Estimated by a model fitted to DFT

Task: estimate the ML-predicted HSE06 result for the 1NN complex of the Sc_Zn substitutional defect with Y occupying one In site in InGaZnO4 (space group P2/m) (an ordered alloy).
Answer: complex binding energy, Sc_Zn(+1) + Y_In(0) → Sc_Zn–Y_In(+1) 0.09 eV

Task: estimate the ML-predicted HSE06 result for a nearest-neighbor pair of zinc substituting for silicon and phosphorus on the silicon site in 4H-SiC (space group P63mc).
Answer: binding energy (attraction positive) for P_Si(+1) + Zn_Si(0) → P_Si–Zn_Si(+1) 0.2 eV

Q: What does ML-predicted HSE06 give for the Sn-on-Hf substitution directly beside Ba at a site normally held by Hf in o-HfO2 (space group Pca21)?
A: The fixed-charge binding energy for Ba_Hf(-2) + Sn_Hf(-2) → Ba_Hf–Sn_Hf(-4) is -0.2 eV.

Q: What does estimated HSE06 give for La substituting for Hf adjacent to a single Mn interstitial in HfZrO4 (space group Pc) (an ordered alloy)?
A: The association energy for La_Hf(-1) + Mn_i(+3) → La_Hf–Mn_i(+2) is 0.8 eV.

Q: What does surrogate HSE06 give for an extra K atom between lattice sites in the first coordination shell of H at an interstitial site in wurtzite ZnO?
A: The binding energy (positive if they attract) (Fermi level at the conduction band's bottom) is -0.33 eV.

Task: estimate the ML-estimated HSE06 result for C on P's site next to Li on In's site in zinc-blende InP (space group F-43m).
Answer: pair binding energy (C_P(-1) + Li_In(-1) → C_P–Li_In(-2)) -0.13 eV

Task: estimate the ML-predicted HSE06 result for Ca on B's site next to S on N's site in h-BN (space group P63/mmc).
Answer: reaction energy gain for Ca_B(-1) + S_N(0) → Ca_B–S_N(-1) 1.28 eV

Q: What does ML-predicted HSE06 give for aluminum replacing a gallium atom paired with zinc replacing a gallium atom in zinc-blende GaSb?
A: The binding energy in the neutral charge state is -0.02 eV.

Task: estimate the estimated HSE06 result for the P_O-Si_Y complex in cubic Y2O3 (space group Ia-3).
Answer: binding energy associated with P_O(-1) + Si_Y(+1) → P_O–Si_Y(0) 1.88 eV

Task: estimate the ML-HSE06 result for P substituting for O beside Cu at a Ge site in rutile GeO2 (space group P42/mnm).
Answer: binding energy (attraction positive) for Cu_Ge(-2) + P_O(0) → Cu_Ge–P_O(-2) 1.49 eV

Q: What does estimated HSE06 give for one S atom in place of a host O atom and a single Mo atom replacing Ga side by side in β-Ga2O3?
A: The energy lowering upon pairing, Mo_Ga(+3) + S_O(+2) → Mo_Ga–S_O(+5) is -1.44 eV.

Task: estimate the estimated HSE06 result for Ag in place of one Si atom next to a Na_i interstitial in silicon.
Answer: E_B (neutral) 1.14 eV